Estimates, from a fitted model

compound | ML-estimated band gap energy [electron volts]
Ba1 Cl1 O9 P3: 7.32
Hf2P2O9: 7.16
Ga1 Ge2 Rb1 Te6: 0.93
Na4 O15 Zr3: 4.40
Ga2 Ge1 K2 S6: 3.21
Ta2 Te11 Tl4: 0.48
Ba2 Eu3 Li3 O12 Ti2: 3.39
Rb1.4Cs0.6VCuS4: 1.75
Ba5.8Ca0.2Gd2Ti4O17: 3.90
Ag1 K1 Se3 Sn1: 1.61
Ti7I0.8Br15.2: 1.99
Ag1 Mn3 P4 Se8: 1.89
Tm2Sn2S7: 1.75
cubic SrHf0.53Ti0.47O3 (Pm-3m): 3.49
orthorhombic Ca1 Co1 O6 Te2 (Cmmm): 3.18
rhombohedral Cr1.3Sb0.7Te2Se (R-3m): 0.23
Ge0.12Sn0.88S: 1.23
Br6 Mn1 Rb4: 4.95
Co5 Li1 Se8: 0.40
Gd0.49Sc1.51Se3: 1.04
rhombohedral Rb1.99Na0.01O (R-3m): 2.17
GeTe0.9S0.1: 0.68
As2 Ge1 Mg1: 1.49
trigonal Li1 Se2 Tl1 (P-31m): 1.34